Estimates from a network trained on simulations for real and hypothetical materials.

Cr2Rb2SiTe6 (C2/m)
functional: ML-r²SCAN+rVV10
mean atomic volume: 32.8 Å^3/atom

NiSi3Tm2 (Fmmm)
functional: ML-r²SCAN
mean atomic volume: 17.7 Å^3/atom

Ca2Zn3 (Fdd2)
functional: ML-r²SCAN
mean atomic volume: 22.4 Å^3/atom

Al3F12LiN2O2 (R-3m)
functional: ML-r²SCAN+rVV10
mean atomic volume: 11.3 Å^3/atom